A fitted model's guesses for real and hypothetical materials.

a-Al27As40In19Se14 by ML-r2SCAN with HSE06's shift (remark: a learned potential made the glass; this method failed a lab check) → estimated optical band gap (Tauc) 1.5 eV
a-Hf0.4Zr0.27Y0.21Sc0.12O1.835 by ML-r2SCAN with HSE06's shift (remark: a learned potential made the glass; this method failed a lab check) → estimated optical band gap (Tauc) 5.3 eV
amorphous Ni67Ca14Zr10B9 oxynitride with 77% N by ML-r2SCAN with HSE06's shift (remark: a learned potential made the glass; this method failed a lab check) → estimated optical band gap (Tauc) 2.7 eV
amorphous Si70Zr30 oxide by ML-r2SCAN with HSE06's shift (remark: a learned potential made the glass; this method failed a lab check) → estimated optical band gap (Tauc) 5.9 eV
a-Sn–Y–La–Al–O (20.5 at.% Sn, 7.9 at.% Y, 5.4 at.% La, 2.2 at.% Al and 64.1 at.% O) by ML-r2SCAN with HSE06's shift (remark: a learned potential made the glass; this method failed a lab check) → estimated optical band gap (Tauc) 3.4 eV
a-Si0.92Al0.08OxNy (N/(N+O) = 0.16) by ML-r2SCAN with HSE06's shift (remark: a learned potential made the glass; this method failed a lab check) → estimated optical band gap (Tauc) 6.1 eV
a-Si0.88Al0.08B0.04O1.94 by ML-r2SCAN with HSE06's shift (remark: a learned potential made the glass; this method failed a lab check) → estimated optical band gap (Tauc) 7.6 eV
amorphous Si47Al28B25 oxide by ML-r2SCAN with HSE06's shift (remark: a learned potential made the glass; this method failed a lab check) → estimated optical band gap (Tauc) 7.0 eV
a-Hf0.88Si0.12OxNy (N/(N+O) = 0.28) by ML-r2SCAN with HSE06's shift (remark: a learned potential made the glass; this method failed a lab check) → estimated optical band gap (Tauc) 3.8 eV
a-Hf0.74Ba0.22Sc0.04OxNy (N/(N+O) = 0.25) by ML-r2SCAN with HSE06's shift (remark: a learned potential made the glass; this method failed a lab check) → estimated optical band gap (Tauc) 3.7 eV
amorphous Ta64Sr23Zr10Si3 oxide by ML-r2SCAN with HSE06's shift (remark: a learned potential made the glass; this method failed a lab check) → estimated optical band gap (Tauc) 4.9 eV
amorphous Al56Y26Si18 oxide by ML-r2SCAN with HSE06's shift (remark: a learned potential made the glass; this method failed a lab check) → estimated optical band gap (Tauc) 6.1 eV
a-B35S56Se9 by ML-r2SCAN with HSE06's shift (remark: a learned potential made the glass; this method failed a lab check) → estimated optical band gap (Tauc) 2.9 eV
a-Ge13Sb25Se62 by ML-r2SCAN with HSE06's shift (remark: a learned potential made the glass; this method failed a lab check) → estimated optical band gap (Tauc) 1.6 eV
a-Si0.66Ta0.28P0.06O2.17 by ML-r2SCAN with HSE06's shift (remark: a learned potential made the glass; this method failed a lab check) → estimated optical band gap (Tauc) 5.3 eV
a-Mg6S78Si16 by ML-r2SCAN with HSE06's shift (remark: a learned potential made the glass; this method failed a lab check) → estimated optical band gap (Tauc) 2.7 eV
a-Ge45Se31Ta4Te20 by ML-r2SCAN with HSE06's shift (remark: a learned potential made the glass; this method failed a lab check) → estimated optical band gap (Tauc) 0.7 eV
a-Lu0.95Ge0.05O1.525 by ML-r2SCAN with HSE06's shift (remark: a learned potential made the glass; this method failed a lab check) → estimated optical band gap (Tauc) 4.8 eV
a-Se29Si10Te6Ti55 by ML-r2SCAN with HSE06's shift (remark: a learned potential made the glass; this method failed a lab check) → estimated optical band gap (Tauc) 2.5 eV
a-Ba0.9Zr0.1O1.1 by ML-r2SCAN with HSE06's shift (remark: a learned potential made the glass; this method failed a lab check) → estimated optical band gap (Tauc) 3.7 eV
a-Bi21Sb25Se54 by ML-r2SCAN with HSE06's shift (remark: a learned potential made the glass; this method failed a lab check) → estimated optical band gap (Tauc) 1.3 eV
a-As15Ge35Se50 by ML-r2SCAN with HSE06's shift (remark: a learned potential made the glass; this method failed a lab check) → estimated optical band gap (Tauc) 1.2 eV
a-Al0.58Ta0.23P0.19O1.92 by ML-r2SCAN with HSE06's shift (remark: a learned potential made the glass; this method failed a lab check) → estimated optical band gap (Tauc) 5.1 eV
a-Ge29S18Sb36Te17 by ML-r2SCAN with HSE06's shift (remark: a learned potential made the glass; this method failed a lab check) → estimated optical band gap (Tauc) 0.4 eV
a-Si0.44La0.27Y0.23Zr0.06OxNy (N/(N+O) = 0.2) by ML-r2SCAN with HSE06's shift (remark: a learned potential made the glass; this method failed a lab check) → estimated optical band gap (Tauc) 4.4 eV
a-Zr0.5Hf0.25Al0.25O1.875 by ML-r2SCAN with HSE06's shift (remark: a learned potential made the glass; this method failed a lab check) → estimated optical band gap (Tauc) 5.3 eV
amorphous Si60Mg32La8 oxide by ML-r2SCAN with HSE06's shift (remark: a learned potential made the glass; this method failed a lab check) → estimated optical band gap (Tauc) 6.6 eV
a-Ta0.53Na0.41B0.06O1.62 by ML-r2SCAN with HSE06's shift (remark: a learned potential made the glass; this method failed a lab check) → estimated optical band gap (Tauc) 4.8 eV
a-Ta0.87B0.07Li0.06O2.31 by ML-r2SCAN with HSE06's shift (remark: a learned potential made the glass; this method failed a lab check) → estimated optical band gap (Tauc) 4.7 eV
a-Zr0.36Hf0.26Nb0.22Y0.16O2.03 by ML-r2SCAN with HSE06's shift (remark: a learned potential made the glass; this method failed a lab check) → estimated optical band gap (Tauc) 4.5 eV
amorphous Mg46Si43Ba11 oxide by ML-r2SCAN with HSE06's shift (remark: a learned potential made the glass; this method failed a lab check) → estimated optical band gap (Tauc) 5.9 eV
a-Al0.59Hf0.41OxNy (N/(N+O) = 0.18) by ML-r2SCAN with HSE06's shift (remark: a learned potential made the glass; this method failed a lab check) → estimated optical band gap (Tauc) 4.5 eV